Rough figures, taken from calculations and perturbed at random

According to approximate HSE06, Al on Si's site next to C on O's site in α-quartz SiO2 in P3221 (remark: Al_Si–C_O(-3) has rearranged away from the named sites; Al_Si–C_O(-3) may not be converged) has a fixed-charge binding energy (q = -3) of -1.9 eV.

According to approximate HSE06, Nb substituting for Zr immediately neighbouring the O_i defect in monoclinic ZrO2 in P21/c has a complex binding energy, Nb_Zr(+1) + O_i(-2) → Nb_Zr–O_i(-1) of 0.41 eV.

At the approximate HSE06 level, Fe interstitial [+3] in Ga2O3 (β-phase, unpaired electrons: 5) shows a migration enthalpy (along [0 1 0]) of 0.43 eV.

According to approximate HSE06, C on Si's site next to interstitial H in 4H-SiC in P63mc has a stabilization energy of the pair in C_Si(0) + H_i(-1) → C_Si–H_i(-1) of 1.07 eV.

At the approximate HSE06 level, Y substituting for Zr and the Sr_Hf substitutional defect on neighbouring sites in HfZrO4 in Pc (an ordered alloy) (remark: the host may rearrange around Sr_Hf–Y_Zr(0)) shows a transition level above valence band (0/-1) of 0.94 eV.

At the approximate HSE06 level, the Be_C-V_C pair in cubic diamond (C) shows a transition level below conduction band (0/-1) of 3.38 eV.

According to approximate HSE06, the P_Si substitutional defect adjacent to interstitial H in HfSiO4 in I41/amd (remark: some electrons of P_Si–H_i(-4) may be the host's own; the host may rearrange around P_Si–H_i(-6); some electrons of P_Si–H_i(-6) may be the host's own; P_Si–H_i(-6) may not be converged) has a transition level below conduction band (-4/-6) of -0.04 eV.

At the approximate HSE06 level, the B-on-Ga substitution directly beside H at an interstitial site in wurtzite GaN in P63mc shows a binding energy for all-neutral constituents of 1.33 eV.

According to approximate HSE06, the O_As substitutional defect directly beside Te on the As sublattice in zinc-blende AlAs has a fixed-charge binding energy (q = +2) of -0.06 eV.

At the approximate HSE06 level, the Sn_Si-Te_Si pair in diamond cubic Si in Fd-3m shows a binding energy for E_F pinned at the valence band's top of -0.07 eV.

According to approximate HSE06, a complex of a vacant sulfur site and a missing sulfur atom in tungstenite (WS2) in P63/mmc has a binding energy, neutral complex from neutral partners of 0.28 eV.

At the approximate HSE06 level, Mg on Al's site next to interstitial H in rhombohedral LaAlO3 in R-3c shows a fixed-charge binding energy (q = -2) of 0.2 eV.

According to approximate r2SCAN, the +2 state of Pt_int in InGaZnO4 (ordered crystalline) has an activation energy for migration (along [0 1 0]) of 2.61 eV.

According to approximate HSE06, C on O's site next to Ti on In's site in bixbyite In2O3 has a binding energy (positive if they attract) (between neutral defects) of 0.85 eV.

According to approximate r2SCAN, H_i in the +1 charge state in HfO2 in P21/c (monoclinic) has an energy barrier for diffusion (excluding formation) (within the (1 0 0) plane) of 0.81 eV.

According to approximate r2SCAN, the Ge interstitial in the 0 charge state in MoS2 (bulk 2H) (remark: r2SCAN's barrier changed by -0.16 eV from the smaller supercell to the larger, so it may not be converged in the cell's size) has a kinetic barrier to long-range diffusion (within the (0 0 1) plane) of 1.02 eV.

At the approximate r2SCAN level, As on Te moving with a neighbouring V_Te [+1] in CdTe in F-43m (zinc-blende) shows an energy barrier for diffusion (excluding formation) (in all three dimensions) of 1.61 eV.

According to approximate r2SCAN, the +3 state of mobile interstitial B in SnO2 (rutile) has a migration barrier (along [0 0 1]) of 0.59 eV.

At the approximate HSE06 level, a complex of a vacant O site and a vacancy left by a missing O atom at nearest-neighbour separation in tetragonal SrTiO3 (remark: sensitive to the host's soft mode; the perfect host can distort, which the reference lacks; v_O–v_O(+4) may not be converged) shows a complex binding energy, v_O(+2) + v_O(+2) → v_O–v_O(+4) of -0.04 eV.

According to approximate HSE06, Zn in place of one Al atom beside Ti replacing an Al atom in α-Al2O3 has a binding energy (positive if they attract) (Ti_Al(0) + Zn_Al(-1) → Ti_Al–Zn_Al(-1)) of 0.33 eV.

At the approximate HSE06 level, La on Ca's site next to O on F's site in cubic CaF2 shows a binding energy with pair and constituents neutral of 5.46 eV.

According to approximate HSE06, Al on Ti's site next to Ga on Ti's site in rutile TiO2 (remark: sensitive to the host's soft mode; the host may rearrange around Al_Ti–Ga_Ti(+1)) has a binding energy for Al_Ti(+1) + Ga_Ti(0) → Al_Ti–Ga_Ti(+1) of 0.96 eV.

At the approximate HSE06 level, a vacancy on the N sublattice and Si on the B sublattice side by side in bulk hexagonal BN shows an association energy for Si_B(+1) + v_N(0) → Si_B–v_N(+1) of 2.4 eV.

According to approximate HSE06, a nearest-neighbor pair of a V_Si vacancy and a B atom occupying a Si site in zinc-blende SiGe in F-43m (an ordered alloy) (remark: B_Si–v_Si can rearrange into a lower defect; B_Si(-1) can rearrange into a lower defect) has a binding energy in the neutral charge state of 1.12 eV.